Estimates, from a fitted model

For each compound: ML-estimated band gap [eV]; ML-estimated θ_D [kelvin]
YCr1.33Se0.67ClO4 = 2.62 380
NbBr0.05N0.95O = 2.07 540
Sc0.92In0.08NbO4 = 4.61 530
Ca2NI = 2.86 310
RuSi2 = 0.83 600
Sn2NCl = 1.62 220
Tl2SnTe3 = 0.34 120
SbB6 = 2.88 840
Mn0.74Sb0.26O2 = 1.55 630
Zn0.59S0.55Al0.41As0.45 = 2.43 330
KSmMo2O8 = 3.79 310
Lu3GaS7Fe = 1.52 270
KTbCdTe3 = 1.76 150
Cu0.97Cd0.03O = 1.41 340
Ba4MoN4Cl2 = 2.49 210
Tl0.91Al0.8Sn0.09Se2 = 1.90 160